Surrogate-model predictions

formula	case	method	remark	charge-state transition level (2−/4−) referenced to the VBM [eV]
baddeleyite-type hafnia	Be_{Hf}-Sn_{Hf} associate	estimated HSE	shallow levels aren't counted	4.74